Crystal & Space group & Theory & Imaginary part of the interband dielectric function at 5 eV \\
\hline
hexagonal Ta$_{3}$Al$_{4}$Si$_{3}$SnC$_{2}$ & P6$_{3}$mc & ML-r2SCAN & 13 \\
tetragonal Nb$_{5}$Cu$_{4}$Ge$_{4}$ & I4/m & ML-r2SCAN & 11 \\
trigonal Y$_{6}$SN$_{2}$ & P-31m & ML-r2SCAN & 5.6 \\
Fe2Sc3Cu2N3 & I4/mmm & ML-r2SCAN & 6.9 \\